# Surrogate-model predictions for known or invented materials (not first-principles results)

With ML-r2SCAN meta-GGA, we obtain for the (130) surface of Ag3Ge2 (Cmcm) an adsorption energy of O by r2SCAN of 0.5 eV.
With ML-RPBE, we obtain for a (110)-oriented SnBiTi2 surface (Fm-3m, No. 225) an adsorption energy of O by RPBE of -2.1 eV.
Calculations on a (101)-oriented Hf6Ge5 surface (Ibam, No. 72) with ML-RPBE yield an adsorption energy of O by RPBE of -2.7 eV.
With ML-RPBE, we obtain for a (10-10)-oriented CuTb3SiSe7 surface (P63, No. 173) an adsorption energy of H by RPBE of 1.1 eV.
With ML-r2SCAN meta-GGA, we obtain for a (111)-oriented PtYCa2Ba surface (P4/mmm, No. 123) an adsorption energy of NH3 by r2SCAN of -0.8 eV.
With ML-r2SCAN meta-GGA, we obtain for a (10-12)-oriented CuNi2Ra2 surface (P-3m1, No. 164) an adsorption energy of OOH by r2SCAN of 1.5 eV.
With ML-BEEF-vdW, on RPBE's structures, we obtain for a (10-14)-oriented NbVN2 surface (R-3m, No. 166) an adsorption energy of CO by BEEF-vdW of -0.7 eV.
With ML-RPBE, we obtain for the (001) surface of Ti8CN2 (C2/m) an adsorption energy of H by RPBE of -1.3 eV.